MgGeSn$_{3}$ [P2$_{1}$/m, no. 11] / ML-DFT (r2SCAN) / volume 27.7 Å3/atom
NbP [Pmmn, no. 59] / ML-DFT (r2SCAN) / volume 16.0 Å3/atom